Crystal & Symmetry & System & Method & Remark & Result \\
\hline
As4Ge2Ni3O15 & P-1, #2 & - & ML-r2SCAN+U & - & effective mass of a hole (m*h) 9.4 m_e \\
AuAlSe2 (gold aluminum selenide) & I-42d, #122 & migration of the Au interstitial, ion charge: 1, path: the easiest & ML-HSE06 on a learned potential's paths & - & migration energy barrier 0.07 eV \\
TaC(100)/PtTe2 monolayer contact & - & - & ML-r2SCAN+rVV10 & - & ideal work of separation (unrelaxed) 0.96 J m⁻² \\
Mn3NiSb (manganese nickel antimonide) & Pnma, #62 & - & ML-r2SCAN+rVV10 & - & incompressibility 91 GPa \\
Cu-Zr-Al compound Cu2ZrAl & P63/mmc, #194 & neutral Al monovacancy, Al-rich & ML-DFT-r2SCAN & - & ΔEf 3.04 eV \\
MoSi2(110)/MoSSe monolayer (Se side down) contact & - & - & ML-r2SCAN+rVV10 with HSE06 band edges & this method failed a lab check & n-type SBH 0.65 eV \\
Ba3Al2HfO8 (barium aluminum hafnium oxide) & P-3m1, #164 & - & ML-DFT-r2SCAN & - & incompressibility 112 GPa \\
In0.25Al0.75P/AlAs0.625P0.375 on GaAs0.875Sb0.125(001) & - & - & ML-HSE06 + spin-orbit coupling & this method failed a lab check & conduction band offset of AlAs0.625P0.375 with respect to In0.25Al0.75P 0.02 eV \\
amorphous Mg62Sb38 oxide & - & - & ML-DFT-HSE06 & a learned potential made the glass & predicted band gap including tail states 4.02 eV \\
In3AsS3 & R3m & - & ML-DFT-HSE06 & - & predicted VBM–CBM gap 1.35 eV \\
LuTiTaN4 (lutetium titanium tantalum nitride) & Cmc21, #36 & (131) slab & ML-DFT-r2SCAN & - & γ_surf 1.63 J m⁻² \\
YCuIr & Imma & (011) surface & ML-DFT-r2SCAN & - & E_vac − EF 3.00 eV \\
B9Cs4S9 & P-1, #2 & (1-10) slab, from the bulk band edges & ML-DFT-HSE06 & - & ionization potential (IP) 5.40 eV \\
C4H14MnF8Se6 & P-1 & (121) surface, from the bulk band edges & ML-r2SCAN+rVV10 & - & ionization potential (IP) 5.20 eV \\
Al4VFe3O12 & C2/m & - & ML-r2SCAN+U & - & predicted VBM–CBM gap 0.98 eV \\
InOPSe3 & R3m, #160 & - & ML-r2SCAN+rVV10 & without LO-TO splitting & highest-frequency Γ mode without LO–TO splitting 931 cm-1 \\